Q: What does ML-r2SCAN+rVV10 give for amorphous (HfO2)0.812(TiO2)0.146(Sc2O3)0.042 (remark: a learned potential made the glass)?
A: The mass per unit volume is 8.43 g/cm^3.

Task: estimate the ML-r2SCAN+rVV10 result for amorphous (ZnO)0.447(BaO)0.436(Ga2O3)0.117 (remark: a learned potential made the glass).
Answer: mass per unit volume 5.47 g/cm^3

Q: What does ML-r2SCAN+rVV10 give for amorphous (TiO2)0.533(SnO2)0.356(Al2O3)0.111 (remark: a learned potential made the glass)?
A: The mass per unit volume is 4.77 g/cm^3.

Task: estimate the ML-r2SCAN+rVV10 result for amorphous (SnO2)0.7(SiO2)0.19(ZnO)0.11 (remark: a learned potential made the glass).
Answer: mass per unit volume 5.67 g/cm^3

Q: What does ML-r2SCAN+rVV10 give for amorphous Zr77Ta23 oxide (remark: a learned potential made the glass)?
A: The mass per unit volume is 6.21 g/cm^3.

Q: What does ML-r2SCAN+rVV10 give for amorphous As57Ge22Se21 (remark: a learned potential made the glass)?
A: The mass per unit volume is 4.75 g/cm^3.

Task: estimate the ML-r2SCAN+rVV10 result for amorphous Ge72Ti28 oxide (remark: a learned potential made the glass).
Answer: mass per unit volume 3.67 g/cm^3

Task: estimate the ML-r2SCAN+rVV10 result for amorphous Al0.59Zr0.23Hf0.18O0.715N0.66 (remark: a learned potential made the glass).
Answer: mass per unit volume 5.24 g/cm^3

Q: What does ML-r2SCAN give for amorphous Mo58Fe30Al12 (remark: a learned potential made the glass)?
A: The mass per unit volume is 8.62 g/cm^3.

Task: estimate the ML-r2SCAN+rVV10 result for amorphous Zn48Mg27Sn25 oxide (remark: a learned potential made the glass).
Answer: mass per unit volume 5.38 g/cm^3

Q: What does ML-r2SCAN+rVV10 give for amorphous (HfO2)0.716(TiO2)0.148(La2O3)0.068(Al2O3)0.068 (remark: a learned potential made the glass)?
A: The mass per unit volume is 7.79 g/cm^3.

Q: What does ML-r2SCAN+rVV10 give for amorphous Ta32Sr19Se49 (remark: a learned potential made the glass)?
A: The mass per unit volume is 7.16 g/cm^3.

Task: estimate the ML-r2SCAN+rVV10 result for amorphous Ca31Sb9Te60 (remark: a learned potential made the glass).
Answer: mass per unit volume 4.78 g/cm^3

Task: estimate the ML-r2SCAN+rVV10 result for amorphous Si0.83Al0.17O1.393N0.348 (remark: a learned potential made the glass).
Answer: mass per unit volume 2.52 g/cm^3

Q: What does ML-r2SCAN give for amorphous Fe80Ti20 (at.%) (remark: a learned potential made the glass)?
A: The mass per unit volume is 7.02 g/cm^3.

Q: What does ML-r2SCAN+rVV10 give for amorphous Mn54Se20S26 (remark: a learned potential made the glass)?
A: The mass per unit volume is 4.69 g/cm^3.

Task: estimate the ML-r2SCAN+rVV10 result for amorphous Pb52Si5Se43 (remark: a learned potential made the glass).
Answer: mass per unit volume 7.27 g/cm^3

Task: estimate the ML-r2SCAN+rVV10 result for amorphous (La2O3)0.429(HfO2)0.471(SiO2)0.1 (remark: a learned potential made the glass).
Answer: mass per unit volume 7.00 g/cm^3

Q: What does ML-r2SCAN+rVV10 give for amorphous Al0.71Sc0.23Zr0.06O0.797N0.489 (remark: a learned potential made the glass)?
A: The mass per unit volume is 3.44 g/cm^3.

Q: What does ML-r2SCAN+rVV10 give for amorphous (Ta2O5)0.282(SiO2)0.436(HfO2)0.282 (remark: a learned potential made the glass)?
A: The mass per unit volume is 6.01 g/cm^3.

Q: What does ML-r2SCAN+rVV10 give for amorphous Pb51Ta27Ti22 oxide (remark: a learned potential made the glass)?
A: The mass per unit volume is 7.50 g/cm^3.

Q: What does ML-r2SCAN+rVV10 give for amorphous Ga12Mg4Te84 (remark: a learned potential made the glass)?
A: The mass per unit volume is 5.52 g/cm^3.

Task: estimate the ML-r2SCAN result for amorphous Al47Ga29P24 (remark: a learned potential made the glass).
Answer: mass per unit volume 4.03 g/cm^3

Task: estimate the ML-r2SCAN result for amorphous Fe49Zr20Si10B21 (remark: a learned potential made the glass).
Answer: mass per unit volume 6.67 g/cm^3